Estimates, from a fitted model

# ML-estimated thermal conductivity [W/(m K)]; ML-estimated bulk modulus [gigapascals]; ML-estimated Debye characteristic temperature [K]; ML-estimated hardness [GPa]
LiY0.64Lu0.36F4: 4.29 84 397 2.61
CsDyGeS₄: 1.05 25.4 199 2.23
RbAg₉Te₅: 0.204 42.6 138 0.57
MgYb₀.₀₂Ge₀.₇₅Si₀.₂₅O₀.₀₃N₂: 11.2 164 692 14.0
CdSnBi (P4/nmm, no. 129): 12.9 41.4 120 0.88
Sr₄GdB₃O₁₀: 1.53 91 408 5.8
BaCa₃Cd₂As₄: 1.26 47.3 265 3.35
Si₂.₇Ti₀.₃Cl₃.₇₁O₀.₂₂: 1.68 13.3 208 1.92
Al₄NaNdSe₈: 0.87 33.0 228 3.05
Cu₂WO₃F₄: 2.01 61 327 4.15
LiFe₀.₅₈Lu₀.₄₂F₄: 2.70 65 398 3.11
NbYTe₂O₈: 1.32 68 358 5.0
Li₀.₆Ag₀.₄InSe₂: 1.14 38.3 199 1.53
In0.539Tb3Te3.6S0.4: 0.77 48.3 189 2.44
CuSbSF₂ (Cmcm, no. 63): 0.98 44.7 254 1.84
Cd₂P₂Yb (P3̄m1, no. 164): 3.32 67 262 3.84
Li2ZrSeO6: 3.56 119 585 6.7
Y₂Ru₄O₁₁: 5.7 186 471 11.1
CuFeBi: 9.3 72 198 2.26
NbFSb: 8.6 85 274 5.5
NbCuSb: 9.8 120 280 4.80
Cu₃AsSe₃: 0.70 36.4 175 1.92
NdNi2P2: 20.8 124 412 5.1
Sn3NiAs4: 17.1 73 253 3.03